Predictions of a model fitted to DFT

With ML-HSE06, we obtain for LaAgTe in No. 129 an estimated band gap of 0.00 eV. Calculations on amorphous Zn18Ta73Se9 with ML-r2SCAN+rVV10 (remark: a learned potential made the glass) yield a formation energy of 0.02 eV/atom. Calculations on a V_O^{0} center in FeAs2O6 in No. 162 (O-rich) with ML-r2SCAN+U yield a formation energy of 4.00 eV. Calculations on glassy La–Bi–O (35.6 at.% La, 4.4 at.% Bi and 60 at.% O) with ML-r2SCAN+rVV10 (remark: a learned potential made the glass) yield a density of 6.48 g/cm³. With ML-r2SCAN+rVV10 with HSE06 band edges, we obtain for a S_i center in Ca4Tm6Sn2S15 in No. 63 (in the growth that favours it most) (remark: further charges may be stable) a formation energy with Fermi level in mid gap of 1.03 eV. With ML-r2SCAN+rVV10, we obtain for glassy AsSbSe (atomic ratio As:Sb:Se = 18:42:40) (remark: a learned potential made the glass) a formation energy of -0.06 eV/atom. With ML-r2SCAN with HSE06's shift, we obtain for amorphous Ge10Ga90 (remark: a learned potential made the glass; this method failed a lab check) an estimated Tauc gap of 1.02 eV. With ML-r2SCAN, we obtain for glassy Al–Hf–Mg–O–N (21.7 at.% Al, 13.2 at.% Hf, 3.9 at.% Mg, 58.2 at.% O and 3.1 at.% N) (remark: a learned potential made the glass) a static dielectric constant of 12.7. With ML-HSE06, we obtain for P11H8O4 in No. 2 an estimated band gap of 3.01 eV. With ML-r2SCAN, we obtain for the interchange of one Al atom and one In atom in In2AlN3 in No. 36 (charge: 0) an energy to exchange two nearby atoms of 0.64 eV. With an ML model of a dielectric-dependent hybrid + SOC, we obtain for β-Al1.5In0.25Ga0.25O3/β-Al0.75Ga1.25O3 on β-In0.25Ga1.75O3(010) (remark: this method failed a lab check) a hole barrier from the first layer into the second of -0.23 eV. With ML-r2SCAN, we obtain for MgNpO4 in No. 65 a mean electron effective mass of 4.1 electron masses.